These calculated values have been blurred a little, so none is exact

Crystal; Space group; System; Functional; Result
hafnon, HfSiO4; -; +3 state of the La interstitial; approximate r2SCAN; kinetic barrier to long-range diffusion (along [0 0 1]) 2.03 eV
ZrO2; P21/c; Ta_Zr–V_Zr pair in the -3 charge state, monoclinic; approximate HSE06; activation energy for migration (along [0 0 1]) 3.46 eV